Machine-learned estimates follow: all values approximate what the named method would give, and none is a calculation or measurement. Some random noise has been added.

Checked the ML-r2SCAN best-site segregation energy for one Zr atom in an interstitial position where Zr6FeAl2 meets Si(001) (remark: an idealized interface) and got -2.55 eV.
The entry for the nearest-neighbour configuration of Zn substituting for Ge and one Ag atom in an interstitial position in SiGe (remark: all defects neutral) records the ML-HSE06 pairwise binding energy as 1.40 eV.
The entry for rock salt-type TaN(001) coated with Ni(111), with F at an areal density of 11.4 nm^-2 at the boundary (remark: not checked against measurements) records the ML-r2SCAN relaxed separation work as 0.07 J/m2.
For a system consisting of the nearest-neighbour configuration of Al on the B sublattice and the As vacancy in zinc-blende BAs, the ML-HSE06 neutral complex binding energy is about 2.2 eV.
For the interfacial work of separation (both surfaces relaxed, impurity retained by the one that binds it more strongly) for the Pd(001)-on-baddeleyite-type HfO2(-111) interface carrying Mg impurities at 8.4e14 cm⁻² (remark: this method failed a lab check: a work of adhesion's change between two substrates), the ML-r2SCAN+rVV10 value is 1.6 J/m2.
In the case of a single Zn interstitial and a single As atom replacing O side by side in InGaZnO4, the pair stabilization energy (energy saved by combining two neutral defects into a neutral complex) from ML-HSE06 is 1.19 eV.
Next is a single Ti interstitial where V2C (relaxed from COD 1533881) meets Si(001) (remark: an idealized interface), where ML-r2SCAN puts the segregation energy at -1.9 eV.
With the ML-HSE06 functional, the total vacancy-dopant binding energy for a cluster of one S and three Se substituted next to a vacancy in silicon (remark: all defects neutral) works out to 10.8 eV.
Our ML-r2SCAN estimate of the interfacial work of separation for a layer of W(110) on a substrate of matlockite-type LaOBr(001) with 0.92 ML of Si sandwiched between them (remark: not checked against measurements) is 0.0 J/m2.
Note that the ML-HSE06 pairing energy (isolated neutral defects minus neutral pair, positive if bound) for a single Al atom replacing Ge and an interstitial Zr atom in adjacent positions in the Ge lattice is 1.5 eV.
Within the ML-r2SCAN approximation, the interface segregation energy (referenced to the dopant inside the semiconductor, negative if the best interface site attracts it) for one W atom in an interstitial position where amorphous Ta0.6Si0.4O2.3 meets Si(001) (remark: an idealized interface; a learned potential made the glass) takes the value 0.1 eV.
When the defect in Si (Fd-3m) made by adding Fe at an interstitial site to the vacancy-dopant cluster AsV (remark: all defects neutral) is treated with ML-HSE06, the interstitial-to-cluster binding energy is 3.88 eV.
ML-r2SCAN+rVV10 relaxed separation energy per unit area for the In(101)/Sr-ended SrVO3(001) (cubic perovskite structure) stack with Ti at a dose of 2.7e14 cm^-2 between the layers (remark: this method has passed no lab check, and failed one on pairs that react): 1.1 J/m2.
Entry for an extra Cu atom between lattice sites at the junction of Pt3In and Si(110) (remark: an idealized interface): ML-r2SCAN best-site segregation energy (interface minus semiconductor interior) = -1.6 eV.
According to ML-HSE06, the neutral-pair binding energy (positive when the pair is more stable than its separate neutral parts) for Pt on the Si sublattice as a nearest neighbour of P at a site normally held by Si in SiGe, ordered as zinc blende (the real alloy is random) equals 1.3 eV.
Density functional theory with ML-HSE06 puts the binding energy (separated minus paired, all defects neutral) for a single H atom replacing Ge directly beside In at a site normally held by Ge in SiGe at 1.11 eV.
ML-r2SCAN+rVV10 puts the interfacial work of separation (both surfaces relaxed, impurity retained by the one that binds it more strongly) for the Pb(111)/V-ended 211 MAX-type V2AlC(0001) interface after the addition of B at 1.22 monolayer coverage (remark: this method has passed no lab check, and failed one on pairs that react) at 1.6 J/m².
